Predictions of a model fitted to DFT for real and hypothetical materials (not simulated directly)

With ML-DFT-r2SCAN, we obtain for Cu₉Zn₂Ge (No. 123) a G of 50 GPa.